formula & symmetry & functional & least unscreened plasma energy over polarisations [eV] \\
\hline
Cu2AgZn8 & C2/m & ML-DFT-r2SCAN & 7.65 \\
Ba2CaV4In5Sn3 & I4/mmm & ML-DFT-r2SCAN & 1.15 \\
CaAuCuP2 & I-4m2 & ML-DFT-r2SCAN & 3.05 \\
La4AgOs & Pmmn & ML-DFT-r2SCAN & 2.31 \\